# Values estimated by a neural network for known or invented materials

Ca2MnTiO6 (P21/c) was studied in ML-HSE06, where its high-frequency dielectric constant equals 5.63.
Within ML-r2SCAN, F6 Ge1 Li1 Tl1 (P312, no. 149) is found to have a high-frequency dielectric constant of 2.29.
Within ML-r2SCAN, Al1 As5 Li3 Mn3 Na3 (P-1, no. 2) is found to have a clamped-ion permittivity ε∞ computed with the r2SCAN functional of 8.1.
Within ML-HSE06, Bi3 Co3 Rh1 Se24 Tb9 (P21/m, no. 11) is found to have a high-frequency dielectric constant of 11.0.
Within ML-r2SCAN+U and HSE06, Ba1 Cr1 F7 Mg1 (P21/c, no. 14) is found to have a high-frequency dielectric constant of 2.28.
C3 Pt2 S4 Sn2 (C2/c, no. 15) was studied in ML-r2SCAN, where its high-frequency dielectric constant equals 11.9.
Within ML-r2SCAN+rVV10 and HSE06, C13H14Cl2CoO2 (Imm2, no. 44) is found to have a high-frequency dielectric constant of 2.80.
Ge2 La3 Na3 O25 V6 (P21/m, no. 11) was studied in ML-r2SCAN, where its clamped-ion permittivity ε∞ computed with the r2SCAN functional equals 3.61.
Within ML-r2SCAN, In1 Nb3 O9 (P21/c, no. 14) is found to have a clamped-ion permittivity ε∞ computed with the r2SCAN functional of 5.32.
Within ML-r2SCAN, Ca2 P6 Te9 Zn16 (F222, no. 22) is found to have a clamped-ion permittivity ε∞ computed with the r2SCAN functional of 9.9.
F8 In2 Ni1 (P21/c, no. 14) was studied in ML-r2SCAN+U and HSE06, where its high-frequency dielectric constant equals 2.35.
F9 Se1 V1 (R3, no. 146) was studied in ML-r2SCAN, where its clamped-ion permittivity ε∞ computed with the r2SCAN functional equals 2.55.